Machine-learning estimates, not calculations

Q: What does ML-estimated HSE06 give for C incorporated on the In sublattice complexed with C incorporated on the O sublattice in cubic In2O3?
A: The pair binding energy (isolated defects minus complex) for neutral defects is 3.28 eV.

Q: What does estimated HSE06 give for B on Ga's site next to Ni on Ga's site in wurtzite GaN (P63mc)?
A: The pair binding energy (isolated defects minus complex) for B_Ga (q = 0) + Ni_Ga (q = -1) -> (B_Ga–Ni_Ga) (q = -1) is 0.1 eV.

Q: What does ML-predicted HSE06 give for Ag incorporated on the Al sublattice complexed with Ga incorporated on the Al sublattice in alpha-Al2O3 (R-3c)?
A: The pair binding energy (isolated defects minus complex) for Ag_Al (q = +2) + Ga_Al (q = 0) -> (Ag_Al–Ga_Al) (q = +2) is -0.02 eV.

Q: What does estimated HSE06 give for P on Ga's site next to Ti on Ga's site in β-Ga2O3 (C2/m)?
A: The pair binding energy (isolated defects minus complex) for Fermi energy at the conduction band edge is 0.11 eV.

Task: estimate the ML-predicted HSE06 result for Cu in an interstitial position complexed with K in an interstitial position in monoclinic ZrO2 (P2_1/c).
Answer: pair binding energy (isolated defects minus complex) for neutral defects 1.2 eV

Q: What does ML-estimated HSE06 give for Ge incorporated on the Si sublattice complexed with Zn incorporated on the Si sublattice in tetragonal ZrSiO4 (I4_1/amd)?
A: The pair binding energy (isolated defects minus complex) for Ge_Si (q = 0) + Zn_Si (q = -1) -> (Ge_Si–Zn_Si) (q = -1) is 0.07 eV.

Task: estimate the ML-HSE06 result for C in an interstitial position complexed with Cu in an interstitial position in diamond cubic Si (Fd-3m).
Answer: pair binding energy (isolated defects minus complex) for Fermi energy at the valence band edge 0.48 eV

Q: What does ML-HSE06 give for Mo incorporated on the In sublattice complexed with Te incorporated on the As sublattice in CuAu-I ordered In0.5Ga0.5As (P-4m2) (chemically ordered alloy)?
A: The pair binding energy (isolated defects minus complex) for neutral defects is 0.17 eV.

Q: What does estimated HSE06 give for Be on Zn's site next to P on O's site in wurtzite ZnO (P63mc)?
A: The pair binding energy (isolated defects minus complex) for Be_Zn (q = 0) + P_O (q = -1) -> (Be_Zn–P_O) (q = -1) is 0.32 eV.

Task: estimate the estimated HSE06 result for Mn incorporated on the Al sublattice complexed with Si incorporated on the Al sublattice in wurtzite AlN.
Answer: pair binding energy (isolated defects minus complex) for Fermi energy at the valence band edge -1.09 eV

Q: What does estimated HSE06 give for Be incorporated on the Ga sublattice complexed with Cr in an interstitial position in zincblende GaSb (F-43m)?
A: The pair binding energy (isolated defects minus complex) for Be_Ga (q = -1) + Cr_i (q = 0) -> (Be_Ga–Cr_i) (q = -1) is 0.17 eV.

Q: What does ML-predicted HSE06 give for Ge incorporated on the Sn sublattice complexed with Si incorporated on the Sn sublattice in rutile SnO2 (P4_2/mnm)?
A: The pair binding energy (isolated defects minus complex) for Ge_Sn (q = +1) + Si_Sn (q = +1) -> (Ge_Sn–Si_Sn) (q = +2) is 0.09 eV.